Machine-learning estimates, not calculations

- β-Si3N4, Ti on Si's site next to Ti on Si's site: ML-HSE06 (remark: shallow levels aren't counted) location of ε(0/-1) above the valence band edge 3.34 eV
- In0.5Ga0.5As, with In and Ga in alternate (001) planes (the real alloy is mostly random), V_In-Li_i complex: estimated HSE06 binding energy for E_F pinned at the valence band's top 0.54 eV